| Compound | Functional | Remark | low-frequency dielectric constant |
|---|---|---|---|
| amorphous Si58Ta42 oxide | ML-r2SCAN | a learned potential made the glass | 7.9 |